# A fitted model's guesses for materials that may not exist (not simulated directly)

When the (111) surface of PtSn2 (Cmce) is calculated with ML-r2SCAN meta-GGA, the work function is 4.35 eV.